Estimates from a network trained on simulations.

We ran an ML model of the study of a defect (r2SCAN, against HSE06's band edges) on the point defect Clᵢ in PdHfO₂ (R-3m) (remark: further charges may be stable) and found that its defect's formation energy in mid-gap, under the growth that favours it is 2.3 eV.

When interstitial Co in Cd2Ge2AsP3 (C2) is calculated with an ML model of the study of a defect (r2SCAN, against HSE06's band edges) (remark: further charges may be stable), the defect's formation energy in mid-gap, under the growth that favours it is 2.7 eV.

When the point defect Mg(In) in ordered Ga₀.₂₅In₀.₇₅Sb (Pmn2₁) (at the allowed chemical potentials that minimize its formation energy) is calculated with ML-r2SCAN with HSE06 band edges (remark: further charges may be stable), the formation energy with Fermi level in mid gap is 0.3 eV.

When the point defect Va(Pb) in Ca₂PtPbO₆ (P2₁/c) (at the allowed chemical potentials that minimize its formation energy) is calculated with ML-r2SCAN with HSE06 band edges (remark: further charges may be stable), the formation energy with Fermi level in mid gap is 3.8 eV.